Throughout this document, values are a machine-learned model's estimates of what the named functional would produce, not calculations or measurements. Some random noise has been added.

The surrogate HSE06 result for the binding energy (separated minus paired, all defects neutral) of the nearest-neighbour pair of interstitial Hf and a single Na interstitial in C (Fd-3m) is 5.13 eV.
Estimated defect-defect binding energy for a pair of adjacent defects in GaSb (F-43m) comprising Ca at a site normally held by Ga and a vacancy on the Sb sublattice (remark: all defects neutral) (surrogate HSE06): 1.9 eV.
The surrogate HSE06 result for the pair binding energy of the nearest-neighbour configuration of the Li interstitial and a single C interstitial in monoclinic HfO2 (remark: all defects neutral) is 2.2 eV.
The short answer is that the surrogate HSE06 pair binding energy (neutral charge states, negative if unbound) for a single Na interstitial and Si occupying one C site on neighbouring sites in diamond is 0.2 eV.
Method: surrogate HSE06; property: binding energy (energy released when two neutral defects form a neutral pair); structure: an added Ta atom on top of the layer and the Cu_Te substitutional defect on neighbouring sites in monolayer MoTe2; value: 0.6 eV.
If you need the defect-pair binding energy (all species neutral, positive for attraction) for GaN with vanadium on the Ga sublattice sitting right next to substitutional Br on the N site, surrogate HSE06 gives 1.29 eV.
